Estimated by a model fitted to DFT

| Compound | Method | Remark | Result |
|---|---|---|---|
| Fe(110) on a BaF2(110) substrate | ML-r2SCAN+rVV10 | this method failed a lab check: a work of adhesion's change between two substrates | reversible work per unit area to separate the interface into two free surfaces 0.51 J m⁻² |
| P42/n Hf3Ge(100) on P4/nmm BiOCl(001) | ML-r2SCAN+rVV10 | this method failed a lab check: work of separation | work per unit area to separate the interface into two free surfaces 1.07 J m⁻² |
| film of orthorhombic ScSi(001) on orthorhombic ZrGe2(001) | ML-r2SCAN+rVV10 | - | work per unit area to separate the interface into two free surfaces 2.04 J m⁻² |
| film of hexagonal Sc2O2S(0001) on orthorhombic SrGd2O4(100) | ML-r2SCAN+rVV10 | - | work per unit area to separate the interface into two free surfaces 0.79 J m⁻² |
| film of tetragonal BaNb4O6(001) on orthorhombic Cu3Ge(001) | ML-r2SCAN+rVV10 | - | work per unit area to separate the interface into two free surfaces 1.14 J m⁻² |
| Fm-3m TiC(100) on P42/mnm V8N(110) | ML-r2SCAN+rVV10 | - | work per unit area to separate the interface into two free surfaces 4.06 J m⁻² |
| RuAl(110) on TaN-ended TaN(0001) (ε-TaN structure) | ML-r2SCAN+rVV10 | this method has passed no lab check, and failed one on pairs that react | reversible work per unit area to separate the interface into two free surfaces 2.77 J m⁻² |
| film of hexagonal TaS2(0001) on trigonal Te(10-10) | ML-r2SCAN+rVV10 | this method failed a lab check: work of separation | work per unit area to separate the interface into two free surfaces 0.38 J m⁻² |
| film of tetragonal Nb3Si2(100) on tetragonal Bi2MgO6(100) | ML-r2SCAN+rVV10 | this method failed a lab check: work of separation | work per unit area to separate the interface into two free surfaces 5.7 J m⁻² |
| Fd-3m YPt2(110) on Pm-3m Na3OCl(110) | ML-r2SCAN+rVV10 | this method failed a lab check: work of separation | work per unit area to separate the interface into two free surfaces 1.16 J m⁻² |
| Fm-3m PtSn2(111) on I4/mmm NbGa3(101) | ML-r2SCAN+rVV10 | - | work per unit area to separate the interface into two free surfaces 1.91 J m⁻² |
| NiAl(110) on a PbWO4(001) substrate | ML-r2SCAN+rVV10 | this method failed a lab check: a work of adhesion's change between two substrates | reversible work per unit area to separate the interface into two free surfaces 0.72 J m⁻² |
| film of hexagonal Pt2Si3(10-10) on hexagonal WC(10-10) | ML-r2SCAN+rVV10 | - | work per unit area to separate the interface into two free surfaces 2.91 J m⁻² |
| film of tetragonal Y2BiO2(101) on tetragonal Hf5Te4(100) | ML-r2SCAN+rVV10 | - | work per unit area to separate the interface into two free surfaces 1.17 J m⁻² |
| film of tetragonal Sn(110) on cubic TaC(100) | ML-r2SCAN+rVV10 | - | work per unit area to separate the interface into two free surfaces 1.13 J m⁻² |
| film of cubic Ge(111) on rhombohedral RbHoS2(0001) | ML-r2SCAN+rVV10 | - | work per unit area to separate the interface into two free surfaces 0.32 J m⁻² |
| Ti(0001) on an O-terminated PdCoO2(0001) substrate | ML-r2SCAN+rVV10 | this method has passed no lab check, and failed one on pairs that react | reversible work per unit area to separate the interface into two free surfaces 6.94 J m⁻² |
| film of hexagonal MnSb(10-10) on hexagonal BaAg5(0001) | ML-r2SCAN+rVV10 | - | work per unit area to separate the interface into two free surfaces 1.34 J m⁻² |
| P213 CoSi(110) on R-3m RbTmO2(0001) | ML-r2SCAN+rVV10 | this method failed a lab check: work of separation | work per unit area to separate the interface into two free surfaces 0.51 J m⁻² |
| film of hexagonal Os(10-10) on cubic PbS(111) | ML-r2SCAN+rVV10 | this method failed a lab check: work of separation | work per unit area to separate the interface into two free surfaces 1.04 J m⁻² |
| film of hexagonal MoS2(0001) on rhombohedral MgPSe3(0001) | ML-r2SCAN+rVV10 | - | work per unit area to separate the interface into two free surfaces 0.27 J m⁻² |
| film of hexagonal PtSn(10-10) on cubic Rh(100) | ML-r2SCAN+rVV10 | - | work per unit area to separate the interface into two free surfaces 3.16 J m⁻² |
| I41/amd Sn(110) on P6/mmm LaCu2(10-11) | ML-r2SCAN+rVV10 | - | work per unit area to separate the interface into two free surfaces 2.11 J m⁻² |
| film of monoclinic NbSb2(20-1) on cubic TmTl(110) | ML-r2SCAN+rVV10 | - | work per unit area to separate the interface into two free surfaces 1.81 J m⁻² |
| film of cubic Na2O(110) on orthorhombic LaGaO3(001) | ML-r2SCAN+rVV10 | - | work per unit area to separate the interface into two free surfaces 1.68 J m⁻² |
| Pm-3m HoRh(110) on P63/mcm Hf5Ge3(10-10) | ML-r2SCAN+rVV10 | - | work per unit area to separate the interface into two free surfaces 3.31 J m⁻² |
| film of cubic ZrC(100) on cubic Co2FeSi(110) | ML-r2SCAN+rVV10 | - | work per unit area to separate the interface into two free surfaces 3.43 J m⁻² |
| film of hexagonal Zr2N2S(0001) on hexagonal Na3Sb(10-10) | ML-r2SCAN+rVV10 | - | work per unit area to separate the interface into two free surfaces 0.46 J m⁻² |
| film of rhombohedral HgIn(10-14) on rhombohedral RbSmO2(10-14) | ML-r2SCAN+rVV10 | this method failed a lab check: work of separation | work per unit area to separate the interface into two free surfaces 0.68 J m⁻² |
| film of cubic HfN(100) on orthorhombic CaTi2O4(001) | ML-r2SCAN+rVV10 | - | work per unit area to separate the interface into two free surfaces 1.85 J m⁻² |
| Ni(001) on a MoSi-terminated Mo3Si(001) substrate | ML-r2SCAN+rVV10 | this method has passed no lab check, and failed one on pairs that react | reversible work per unit area to separate the interface into two free surfaces 4.64 J m⁻² |
| film of rhombohedral La4Ti3O12(0001) on trigonal CaMg2Bi2(0001) | ML-r2SCAN+rVV10 | - | work per unit area to separate the interface into two free surfaces 1.12 J m⁻² |